Learned estimates of DFT results (not calculations).

Task: estimate the ML-r²SCAN result for amorphous 67.4HfO2–22.1ZrO2–10.5Nb2O5 (mol%) (remark: a learned potential made the glass).
Answer: ε(0) 21.0

Task: estimate the ML-r²SCAN result for a-Al0.93Ca0.07O0.942N0.349 (remark: a learned potential made the glass).
Answer: ε(0) 9.3

Task: estimate the ML-r²SCAN result for amorphous Al55Ba45 oxide (remark: a learned potential made the glass).
Answer: ε(0) 11.9

Task: estimate the ML-r²SCAN result for amorphous 26.6Ta2O5–39.2SiO2–25.3ZrO2–8.9GeO2 (mol%) (remark: a learned potential made the glass).
Answer: ε(0) 11.5

Q: What does ML-r²SCAN give for a-Si65C17H10N8 (2.488 g/cm3) (remark: a learned potential made the glass)?
A: The ε(0) is 15.2.

Task: estimate the ML-r²SCAN result for a-Si72C18O10 (2.331 g/cm3) (remark: a learned potential made the glass).
Answer: ε(0) 15.2

Q: What does ML-r²SCAN give for a-Sb27As3Te70 (remark: a learned potential made the glass)?
A: The ε(0) is 41.8.

Task: estimate the ML-r²SCAN result for amorphous Si66Y34 oxynitride with 9% N (remark: a learned potential made the glass).
Answer: ε(0) 8.9

Q: What does ML-r²SCAN give for amorphous Co49Si26Ir25 oxide (remark: a learned potential made the glass)?
A: The ε(0) is 10.1.

Task: estimate the ML-r²SCAN result for amorphous Ge51Zr25Bi14Zn10 oxide (remark: a learned potential made the glass).
Answer: ε(0) 13.2

Q: What does ML-r²SCAN give for amorphous Al36Si33Hf31 oxynitride with 48% N (remark: a learned potential made the glass)?
A: The ε(0) is 12.6.

Task: estimate the ML-r²SCAN result for amorphous Te75Nb25 oxide (remark: a learned potential made the glass).
Answer: ε(0) 26.2

Q: What does ML-r²SCAN give for a-Te24H76 (1.778 g/cm3) (remark: a learned potential made the glass)?
A: The ε(0) is 10.2.

Task: estimate the ML-r²SCAN result for amorphous 52SiO2–35TiO2–13CaO (mol%) (remark: a learned potential made the glass).
Answer: ε(0) 9.3

Task: estimate the ML-r²SCAN result for amorphous 81ZnO–19MgO (mol%) (remark: a learned potential made the glass).
Answer: ε(0) 11.4

Q: What does ML-r²SCAN give for a-Zr24Se27P12Te37 (remark: a learned potential made the glass)?
A: The ε(0) is 22.1.

Task: estimate the ML-r²SCAN result for amorphous As67Sb7Se26 (remark: a learned potential made the glass).
Answer: ε(0) 16.2

Q: What does ML-r²SCAN give for a-Y46H54 (1.923 g/cm3) (remark: a learned potential made the glass)?
A: The ε(0) is 13.6.

Task: estimate the ML-r²SCAN result for amorphous 38.3P2O5–36.9ZrO2–21.3SiO2–3.5Al2O3 (mol%) (remark: a learned potential made the glass).
Answer: ε(0) 7.03

Task: estimate the ML-r²SCAN result for a-Te34As66 (remark: a learned potential made the glass).
Answer: ε(0) 21.9

Q: What does ML-r²SCAN give for amorphous Hf53Ta27La20 oxide (remark: a learned potential made the glass)?
A: The ε(0) is 20.3.

Q: What does ML-r²SCAN give for a-Si50Te37Se13 (remark: a learned potential made the glass)?
A: The ε(0) is 10.5.

Task: estimate the ML-r²SCAN result for a-Ge28Si35Ti7Te30 (remark: a learned potential made the glass).
Answer: ε(0) 19.0

Q: What does ML-r²SCAN give for amorphous 85.7SnO2–8.6Ga2O3–5.7B2O3 (mol%) (remark: a learned potential made the glass)?
A: The ε(0) is 13.6.

Q: What does ML-r²SCAN give for amorphous 68.1In2O3–18.5ZnO–13.4GeO2 (mol%) (remark: a learned potential made the glass)?
A: The ε(0) is 15.4.

Task: estimate the ML-r²SCAN result for amorphous 57TiO2–43SiO2 (mol%) (remark: a learned potential made the glass).
Answer: ε(0) 11.2

Task: estimate the ML-r²SCAN result for amorphous 68.5ZnO–8.7Al2O3–16.3GeO2–6.5WO3 (mol%) (remark: a learned potential made the glass).
Answer: ε(0) 11.6

Q: What does ML-r²SCAN give for amorphous 80.2ZnO–19.8P2O5 (mol%) (remark: a learned potential made the glass)?
A: The ε(0) is 9.2.

Q: What does ML-r²SCAN give for a-Al0.5Si0.31La0.19O0.199N0.971 (remark: a learned potential made the glass)?
A: The ε(0) is 13.6.

Q: What does ML-r²SCAN give for amorphous Ag93B7 oxide (remark: a learned potential made the glass)?
A: The ε(0) is 17.5.

Q: What does ML-r²SCAN give for amorphous 73.9Al2O3–17.4HfO2–8.7BaO (mol%) (remark: a learned potential made the glass)?
A: The ε(0) is 9.8.

Task: estimate the ML-r²SCAN result for amorphous 37.9Ta2O5–41.4HfO2–16.6BaO–4.1ZrO2 (mol%) (remark: a learned potential made the glass).
Answer: ε(0) 17.6